Compound & Space group & Method & Hole effective mass [m_0] \\
\hline
C6H5CuN4O2U & P21/c & ML-r²SCAN+rVV10 & 11.3 \\